ML estimates

- film of Co₂MnSi(110) on Ba₃As₂O₈(011̄2): ML-r2SCAN+rVV10 with HSE06 band edges (remark: this method failed a lab check) electron barrier 2.1 eV
- film of V₂B₃(010) on GaP(100): ML-r2SCAN+rVV10 with HSE06 band edges (remark: this method failed a lab check) electron barrier 1.5 eV
- film of Hf(101̄0) on hexagonal Si₃N₄(101̄0), coincidence cell 2: ML-r2SCAN+rVV10 with HSE06 band edges (remark: this method failed a lab check) electron barrier 3.1 eV
- film of SrPd₂(111) on La₂SiO₅(010): ML-r2SCAN+rVV10 with HSE06 band edges (remark: this method failed a lab check) electron barrier 1.8 eV
- film of Mo₃Ga(100) on RbCl(100): ML-r2SCAN+rVV10 with HSE06 band edges (remark: this method failed a lab check) electron barrier 1.5 eV
- film of PrPt₂(111) on MgPdF₆(011̄2): ML-r2SCAN+rVV10 with HSE06 band edges (remark: this method failed a lab check; 4f levels left out) electron barrier 0.9 eV
- film of ThGe(100) on BaO₂(110): ML-r2SCAN+rVV10 with HSE06 band edges (remark: this method failed a lab check) electron barrier 0.8 eV
- film of Ti₂N(210) on B₆O(101̄1): ML-r2SCAN+rVV10 with HSE06 band edges (remark: this method failed a lab check) electron barrier 1.0 eV
- Cmcm YGe(010) on R-3 CaPtF6(01-12): ML-r2SCAN+rVV10 with HSE06 band edges (remark: this method failed a lab check) electron barrier 1.2 eV
- film of Hf₃Ge(100) on Cu₃NbSe₄(100): ML-r2SCAN+rVV10 with HSE06 band edges (remark: this method failed a lab check) electron barrier 0.8 eV
- film of NbGa₃(112) on Zr₃N₄(100): ML-r2SCAN+rVV10 with HSE06 band edges (remark: this method failed a lab check) electron barrier 0.2 eV
- film of hexagonal YSi₂(101̄1) on hexagonal GaN(101̄0): ML-r2SCAN+rVV10 with HSE06 band edges (remark: this method failed a lab check) electron barrier 1.0 eV
- I4/mmm ZrAl3(101) on P63/mmc BN(0001): ML-r2SCAN+rVV10 with HSE06 band edges (remark: this method failed a lab check) electron barrier 2.6 eV
- film of MgAu(100) on InSe(0001) (P6₃/mmc): ML-r2SCAN+rVV10 with HSE06 band edges (remark: this method failed a lab check) electron barrier 0.1 eV
- film of FePt(100) on BaB₂Se₆(001): ML-r2SCAN+rVV10 with HSE06 band edges (remark: this method failed a lab check) electron barrier 1.5 eV
- Pnma Ir2Si(001) on Fddd RuGa2(010): ML-r2SCAN+rVV10 with HSE06 band edges (remark: this method failed a lab check) electron barrier 0.8 eV
- film of hexagonal La(0001) on hexagonal CdS(101̄0): ML-r2SCAN+rVV10 with HSE06 band edges (remark: this method failed a lab check) electron barrier 0.0 eV
- film of CuAl₂(110) on HfS₂(0001): ML-r2SCAN+rVV10 with HSE06 band edges (remark: this method failed a lab check) electron barrier 0.2 eV
- film of Ta₂Si(112) on AlN(101̄0): ML-r2SCAN+rVV10 with HSE06 band edges (remark: this method failed a lab check) electron barrier 2.4 eV
- film of BaNb₄O₆(001) on YOF(0001): ML-r2SCAN+rVV10 with HSE06 band edges (remark: this method failed a lab check) electron barrier 2.0 eV
- P63/mmc CrSb(10-10) on I4mm BaSrTi2O6(100) [perovskite (110)]: ML-r2SCAN+rVV10 with HSE06 band edges (remark: this method failed a lab check) electron barrier 0.1 eV
- Fm-3m Cu(100) on P-421m BaSe3(100): ML-r2SCAN+rVV10 with HSE06 band edges (remark: this method failed a lab check) electron barrier 1.0 eV
- Pm-3m TbHg(100) on Fdd2 PdF4(010): ML-r2SCAN+rVV10 with HSE06 band edges (remark: this method failed a lab check; 4f levels left out) electron barrier 0.8 eV
- film of HoAs(100) on K₂Se(111): ML-r2SCAN+rVV10 with HSE06 band edges (remark: this method failed a lab check; 4f levels left out) electron barrier 1.4 eV